Surrogate-model predictions

At the ML-estimated r2SCAN+rVV10 level, a Sm(0001) (P6_3/mmc)/Mo3Te4(10-11) (R-3) junction shows a work per unit area to separate the interface into two free surfaces of 2.21 J m-2.

At the ML-estimated r2SCAN+rVV10 level, a Ni2Si(101) (Pnma)/MgSiAs2(110) (I-42d) junction (remark: this method failed a lab check: work of separation) shows a work per unit area to separate the interface into two free surfaces of 2.08 J m-2.